# Predictions of a model fitted to DFT for known or invented materials (not calculations)

ML-r2SCAN+rVV10 run on cubic Cs2PtCl6(100)/hexagonal MoSe2(0001) junction (remark: this method failed a lab check) finished: work of interfacial separation = 0.17 J/m²
ML-DFT (r2SCAN) run on Cd2GeTe4 (I-4) finished: static dielectric constant = 13.0
ML-DFT (r2SCAN) run on La3Ti2Al2Si12Ni20 (P-6m2) finished: heat of formation = -0.67 eV atom⁻¹
ML-r2SCAN+rVV10 run on bilayer ThTe2 (remark: this method failed a lab check) finished: interlayer separation energy = 0.255 J/m²
ML-HSE06+SOC run on junction between InGaAs (In fraction 0.5625) and GaAsSb (Sb fraction 0.9375) on GaSb(001) (remark: this method failed a lab check) finished: conduction band lineup (GaAs0.0625Sb0.9375 measured from In0.5625Ga0.4375As) = 0.73 eV
ML-DFT (r2SCAN) run on TiCo4Ge3 (titanium cobalt germanide) (P4/mmm) finished: mean linear CTE at 300 K = 11.5 ppm/K
ML-DFT (r2SCAN) run on intermetallic LaCuIn (P-62m), single Cu ↔ In site swap, charge: 0 finished: antisite pair formation energy (nearby sites) = 0.81 eV
ML-DFT (r2SCAN) run on intermetallic Zr2Cu2Sn (P4_2/mnm), single Cu ↔ Sn site swap, charge: 0 finished: antisite pair formation energy (nearby sites) = 1.87 eV
ML-r2SCAN with HSE06 band edges run on MgAu/AlGaN2(0001) (remark: this method failed a lab check) finished: barrier height ΦBn = 1.95 eV
ML-r2SCAN, quasi-harmonic to first order run on Li9Zn3P2Rh6 (P-3m1) finished: direction-averaged linear expansion coefficient αL(300 K) computed with the r2SCAN functional = 18.0 ppm/K
ML-r2SCAN+rVV10 run on chalcopyrite MgGeAs2(001)/cubic Mg2Sn(111) junction (remark: this method failed a lab check) finished: work of interfacial separation = 1.03 J/m²
ML-r2SCAN+rVV10 run on intermetallic CoZn4(111) surface (P2_13) finished: E_vac − EF = 4.39 eV